crystal & symmetry & method & predicted band gap [eV] \\
\hline
Mg8Rh2Ir & C2/m & ML-r2SCAN meta-GGA & 0.00 \\
TaIrGa3 & Cmcm & ML-r2SCAN meta-GGA & 0.00 \\